Predictions of a model fitted to DFT

When the SrZrO₃–Bi₀.₅Y₀.₅ScO₃ heterointerface, strained to KNbO₃ (001) is calculated with an ML model of a dielectric-dependent hybrid + SOC (remark: this method failed a lab check), the hole barrier from the first layer into the second is -1.44 eV.